Q: What does ML-r2SCAN meta-GGA give for largely disordered Zr3Al on hafnium oxide, with 2 O/nm² at the interface (remark: a learned potential made the glass; this method failed a lab check)?
A: The effective work function of the metal on the dielectric is 3.58 eV.